Surrogate-model predictions

[ML-estimated r2SCAN+rVV10] GaPO4(0001) [P3121] covered by LiNbO2(0001) [P63/mmc]: work of separation = 1.86 J/m²